Approximate values from a learned model for real and hypothetical materials

## Cu2CrGeS4 (I-42m)
ML-DFT (r2SCAN) results
predicted volume deformation potential of the minimum direct band gap: -0.81 eV